A fitted model's guesses for materials that may not exist

ordered Rb3PaTe0.5Se3.5 (Cc, No. 9)
functional: ML-r²SCAN+rVV10
energy of formation: -1.52 eV per atom

Pnma LaCrO3(110) on Pnma NiSi(001), fit 3
functional: ML-r²SCAN+rVV10
remark: this method failed a lab check
work of separation: 2.14 J/m²

ordered In0.75Al0.25Sb (210) surface (P-43m, No. 215)
functional: ML-DFT-r2SCAN
surface energy: 0.64 J/m²

CH14CoCl11O7 (I41md, No. 109)
functional: ML-DFT-HSE06
predicted band gap: 1.77 eV

amorphous SiO2/HfO2 with an oxide layer of 75% Lu and 25% Eu
functional: ML-DFT-r2SCAN
remark: a learned potential made the glass; this method failed a lab check; the HfO2 is largely crystalline
threshold shift: -0.302 V

F12InKV2 (Pm, No. 6), calculated at 300 K
functional: ML-r²SCAN+U
isotopically pure lattice thermal conductivity: 0.81 W/(m K)

Ge2Na2O15Si4Sr2 (P-1, No. 2), silicon antisite on the germanium site
functional: ML-r²SCAN with HSE06 band edges
remark: further charges may be stable
transition level above valence band (+1/0): 1.20 eV

SiAs (C2/m), C on As's site
functional: ML-DD-RSH-CAM
remark: further charges may be stable
transition level above valence band (0/-1): 0.41 eV